Estimated by a model fitted to DFT

Crystal & Symmetry & System & Method & Remark & Result \\
\hline
quartz-type germanium(IV) oxide & - & La–vacancy defect pair (La_Ge–V_Ge) & ML-HSE & shallow levels aren't counted & E(3−/5−) - E_VBM 5.45 eV \\
4H-carborundum & P6₃mc, #186 & Au–H defect pair (Au_Si–Hᵢ) & surrogate HSE & shallow levels aren't counted & E(+/0) - E_VBM 0.17 eV \\
alpha-Al2O3 & R-3c & Be on Al's site next to Ca on Al's site & surrogate HSE & - & pairing energy for (Be_Al–Ca_Al)[0] from Be_Al[0] + Ca_Al[0] (> 0 is attractive) 1.14 eV \\
cubic scandium sesquioxide & - & Mg–Mo defect pair (Mg_Sc–Mo_Sc) & ML-HSE & shallow levels aren't counted & E(2+/+) - E_VBM 1.97 eV \\